Machine-learning estimates for known or invented materials (not simulated directly)

When CdMgS (25% Cd)/AlGaAs (25% Al) on a (001) Al0.8125Ga0.1875P substrate is calculated with ML-HSE06+SOC (remark: this method failed a lab check), the CBM of Al0.25Ga0.75As relative to Cd0.25Mg0.75S is 0.21 eV.
When CdMgTe (31.25% Cd)/Hg0.375Cd0.625Se0.5625Te0.4375 on a (001) CdTe substrate is calculated with ML-HSE06+SOC (remark: this method failed a lab check), the CBM of Hg0.375Cd0.625Se0.5625Te0.4375 relative to Cd0.3125Mg0.6875Te is -1.48 eV.
We ran ML-HSE06+SOC on AlGaAs (50% Al)/GaP on a (110) AlP substrate (remark: this method failed a lab check) and found that its CBM of GaP relative to Al0.5Ga0.5As is 0.35 eV.
When MgTe/CdSTe (87.5% Te) on a (001) CdTe substrate is calculated with ML-HSE06+SOC (remark: this method failed a lab check), the CBM of CdS0.125Te0.875 relative to MgTe is -1.21 eV.
When Zn0.3125Cd0.6875Te/Hg0.375Cd0.625S0.3125Te0.6875 on CdTe(001) is calculated with ML-HSE06+SOC (remark: this method failed a lab check), the CBM of Hg0.375Cd0.625S0.3125Te0.6875 relative to Zn0.3125Cd0.6875Te is -0.79 eV.
When In0.5Ga0.5As/In0.625Al0.375P on ZnSe0.5Te0.5(001) is calculated with ML-HSE06+SOC (remark: this method failed a lab check), the CBM of In0.625Al0.375P relative to In0.5Ga0.5As is 0.79 eV.
When In0.625Al0.0625Ga0.3125P/CdSTe (25% Te) on a (001) InP substrate is calculated with ML-HSE06+SOC (remark: this method failed a lab check), the CBM of CdS0.75Te0.25 relative to In0.625Al0.0625Ga0.3125P is -0.36 eV.
We ran ML-HSE06+SOC on ZnS0.625Te0.375/Al0.75Ga0.25As on GaAs(001) (remark: this method failed a lab check) and found that its CBM of Al0.75Ga0.25As relative to ZnS0.625Te0.375 is 0.12 eV.
We ran ML-HSE06+SOC on GaSb/InAlAs (12.5% In) on a (001) GaSb substrate (remark: this method failed a lab check) and found that its CBM of In0.125Al0.875As relative to GaSb is -0.09 eV.
We ran ML-HSE06+SOC on Ge/SiGe (50% Ge) on a (001) Si0.9375Ge0.0625 substrate (remark: this method failed a lab check) and found that its CBM of Si0.5Ge0.5 relative to Ge is -0.22 eV.
We ran ML-HSE06+SOC on In0.25Al0.1875Ga0.5625As0.1875P0.8125/GaAsP (6.25% P) on a (110) Ge substrate (remark: this method failed a lab check) and found that its CBM of GaAs0.9375P0.0625 relative to In0.25Al0.1875Ga0.5625As0.1875P0.8125 is -0.28 eV.
We ran ML-HSE06+SOC on GaAs/In0.5625Ga0.4375As0.875P0.125 on a (001) InP substrate (remark: this method failed a lab check) and found that its CBM of In0.5625Ga0.4375As0.875P0.125 relative to GaAs is -0.19 eV.
We ran ML-HSE06+SOC on AlGaSb (37.5% Al)/AlAs on a (001) GaP0.3125Sb0.6875 substrate (remark: this method failed a lab check) and found that its CBM of AlAs relative to Al0.375Ga0.625Sb is -0.38 eV.
When AlGaAs (25% Al)/AlGaAs (68.75% Al) on a (001) InP substrate is calculated with ML-HSE06+SOC (remark: this method failed a lab check), the CBM of Al0.6875Ga0.3125As relative to Al0.25Ga0.75As is 0.28 eV.
When InAlSb (6.25% In)/AlPSb (81.25% Sb) on a (001) GaSb substrate is calculated with ML-HSE06+SOC (remark: this method failed a lab check), the CBM of AlP0.1875Sb0.8125 relative to In0.0625Al0.9375Sb is -0.23 eV.
We ran ML-HSE06+SOC on MgS0.4375Se0.4375Te0.125/In0.0625Al0.75Ga0.1875As on a (001) InAs substrate (remark: this method failed a lab check) and found that its CBM of In0.0625Al0.75Ga0.1875As relative to MgS0.4375Se0.4375Te0.125 is -0.34 eV.
We ran ML-HSE06+SOC on InGaP (81.25% In)/Al0.625Ga0.375As0.125Sb0.875 on a (001) InP substrate (remark: this method failed a lab check) and found that its CBM of Al0.625Ga0.375As0.125Sb0.875 relative to In0.8125Ga0.1875P is 0.59 eV.
We ran ML-HSE06+SOC on GaAsP (31.25% P)/AlN on a (110) InAs substrate (remark: this method failed a lab check) and found that its CBM of AlN relative to GaAs0.6875P0.3125 is 1.22 eV.
We ran ML-HSE06+SOC on SiGe (34.375% Ge)/SiGe (75% Ge) on a (001) Si substrate (remark: this method failed a lab check) and found that its CBM of Si0.25Ge0.75 relative to Si0.65625Ge0.34375 is 0.16 eV.
We ran ML-HSE06+SOC on InGaAs (87.5% In)/In0.3125Ga0.6875As0.3125P0.6875 on a (001) AlAs0.375Sb0.625 substrate (remark: this method failed a lab check) and found that its CBM of In0.3125Ga0.6875As0.3125P0.6875 relative to In0.875Ga0.125As is 0.47 eV.
We ran ML-HSE06+SOC on GaAs0.625P0.375/In0.375Al0.3125Ga0.3125As on In0.625Al0.375As(001) (remark: this method failed a lab check) and found that its CBM of In0.375Al0.3125Ga0.3125As relative to GaAs0.625P0.375 is -0.03 eV.
We ran ML-HSE06+SOC on In0.3125Al0.0625Ga0.625As0.8125Sb0.1875/In0.6875Ga0.3125As0.4375Sb0.5625 on a (001) InP substrate (remark: this method failed a lab check) and found that its CBM of In0.6875Ga0.3125As0.4375Sb0.5625 relative to In0.3125Al0.0625Ga0.625As0.8125Sb0.1875 is 0.06 eV.
We ran ML-HSE06+SOC on AlAsSb (18.75% Sb)/InGaAs (25% In) on a (001) InAs0.1875P0.8125 substrate (remark: this method failed a lab check) and found that its CBM of In0.25Ga0.75As relative to AlAs0.8125Sb0.1875 is -0.62 eV.
When InGaAs (12.5% In)/In0.25Al0.75As0.375P0.625 on a (110) Ge substrate is calculated with ML-HSE06+SOC (remark: this method failed a lab check), the CBM of In0.25Al0.75As0.375P0.625 relative to In0.125Ga0.875As is 0.18 eV.